A fitted model's guesses for real and hypothetical materials

ML-HSE06 + spin-orbit coupling gives CdS0.5Se0.5/In0.6875Al0.3125P on GaSb(001) (remark: this method failed a lab check) a band offset CBM(In$_{0.6875}$Al$_{0.3125}$P) − CBM(CdS$_{0.5}$Se$_{0.5}$) of 0.52 eV.

ML-HSE06 + spin-orbit coupling gives an In$_{0.3125}$Ga$_{0.6875}$P/In$_{0.625}$Ga$_{0.375}$As heterostructure, coherently strained to (001)-oriented MgS$_{0.125}$Te$_{0.875}$ (remark: this method failed a lab check) a band offset CBM(In$_{0.625}$Ga$_{0.375}$As) − CBM(In$_{0.3125}$Ga$_{0.6875}$P) of -0.40 eV.

ML-HSE06 + spin-orbit coupling predicts that a ZnSe/In$_{0.0625}$Al$_{0.1875}$Ga$_{0.75}$As$_{0.75}$Sb$_{0.25}$ heterostructure, coherently strained to (001)-oriented ZnSe (remark: this method failed a lab check) has a band offset CBM(In$_{0.0625}$Al$_{0.1875}$Ga$_{0.75}$As$_{0.75}$Sb$_{0.25}$) − CBM(ZnSe) of 0.06 eV.

ML-HSE06 + spin-orbit coupling predicts that an InAs$_{0.375}$P$_{0.625}$/CdSe heterostructure, coherently strained to (001)-oriented CdSe$_{0.1875}$Te$_{0.8125}$ (remark: this method failed a lab check) has a band offset CBM(CdSe) − CBM(InAs$_{0.375}$P$_{0.625}$) of 0.17 eV.

ML-HSE06 + spin-orbit coupling predicts that a ZnSe$_{0.6875}$Te$_{0.3125}$/Zn$_{0.4375}$Cd$_{0.5625}$S heterostructure, coherently strained to (001)-oriented GaAs (remark: this method failed a lab check) has a band offset CBM(Zn$_{0.4375}$Cd$_{0.5625}$S) − CBM(ZnSe$_{0.6875}$Te$_{0.3125}$) of -0.54 eV.

ML-HSE06 + spin-orbit coupling gives In0.375Ga0.625As0.8125P0.1875/Hg0.375Zn0.625S0.5Se0.5 on AlAs0.25P0.75(001) (remark: this method failed a lab check) a band offset CBM(Hg$_{0.375}$Zn$_{0.625}$S$_{0.5}$Se$_{0.5}$) − CBM(In$_{0.375}$Ga$_{0.625}$As$_{0.8125}$P$_{0.1875}$) of -0.46 eV.

ML-HSE06 + spin-orbit coupling predicts that a Mg$_{0.0625}$Cd$_{0.125}$Zn$_{0.8125}$O/In$_{0.0625}$Al$_{0.9375}$N heterostructure, coherently strained to (0001)-oriented GaN (remark: this method failed a lab check) has a band offset CBM(In$_{0.0625}$Al$_{0.9375}$N) − CBM(Mg$_{0.0625}$Cd$_{0.125}$Zn$_{0.8125}$O) of 1.58 eV.

ML-HSE06 + spin-orbit coupling gives a Cd$_{0.9375}$Mg$_{0.0625}$Se$_{0.5625}$Te$_{0.4375}$/CdSe heterostructure, coherently strained to (001)-oriented CdS$_{0.4375}$Te$_{0.5625}$ (remark: this method failed a lab check) a band offset CBM(CdSe) − CBM(Cd$_{0.9375}$Mg$_{0.0625}$Se$_{0.5625}$Te$_{0.4375}$) of -0.29 eV.

ML-HSE06 + spin-orbit coupling predicts that an In$_{0.5}$Ga$_{0.5}$As/GaAs$_{0.8125}$Sb$_{0.1875}$ heterostructure, coherently strained to (001)-oriented InP (remark: this method failed a lab check) has a band offset CBM(GaAs$_{0.8125}$Sb$_{0.1875}$) − CBM(In$_{0.5}$Ga$_{0.5}$As) of 0.21 eV.

ML-HSE06 + spin-orbit coupling gives In0.6875Ga0.3125P/AlAs0.6875Sb0.3125 on In0.875Ga0.125P(001) (remark: this method failed a lab check) a band offset CBM(AlAs$_{0.6875}$Sb$_{0.3125}$) − CBM(In$_{0.6875}$Ga$_{0.3125}$P) of 0.39 eV.

ML-HSE06 + spin-orbit coupling gives an AlAs$_{0.6875}$P$_{0.3125}$/InAs$_{0.75}$Sb$_{0.25}$ heterostructure, coherently strained to (001)-oriented In$_{0.875}$Al$_{0.125}$As (remark: this method failed a lab check) a band offset CBM(InAs$_{0.75}$Sb$_{0.25}$) − CBM(AlAs$_{0.6875}$P$_{0.3125}$) of -0.55 eV.

ML-HSE06 + spin-orbit coupling gives a Ge$_{0.9375}$Sn$_{0.0625}$/AlAs$_{0.5625}$P$_{0.4375}$ heterostructure, coherently strained to (001)-oriented GaP$_{0.5625}$Sb$_{0.4375}$ (remark: this method failed a lab check) a band offset CBM(AlAs$_{0.5625}$P$_{0.4375}$) − CBM(Ge$_{0.9375}$Sn$_{0.0625}$) of -0.04 eV.

ML-HSE06 + spin-orbit coupling gives In0.125Ga0.875As0.4375P0.5625/MgS on GaAs(001) (remark: this method failed a lab check) a band offset CBM(MgS) − CBM(In$_{0.125}$Ga$_{0.875}$As$_{0.4375}$P$_{0.5625}$) of 0.40 eV.

ML-HSE06 + spin-orbit coupling predicts that a MgTe/GaAs$_{0.875}$Sb$_{0.125}$ heterostructure, coherently strained to (001)-oriented AlAs (remark: this method failed a lab check) has a band offset CBM(GaAs$_{0.875}$Sb$_{0.125}$) − CBM(MgTe) of -0.49 eV.

ML-HSE06 + spin-orbit coupling gives a CdTe/Zn$_{0.3125}$Cd$_{0.6875}$S heterostructure, coherently strained to (001)-oriented Zn$_{0.4375}$Cd$_{0.5625}$Se (remark: this method failed a lab check) a band offset CBM(Zn$_{0.3125}$Cd$_{0.6875}$S) − CBM(CdTe) of -0.42 eV.

ML-HSE06 + spin-orbit coupling predicts that In0.75Ga0.25P/GaAs0.75Sb0.25 on AlAs(001) (remark: this method failed a lab check) has a band offset CBM(GaAs$_{0.75}$Sb$_{0.25}$) − CBM(In$_{0.75}$Ga$_{0.25}$P) of 0.07 eV.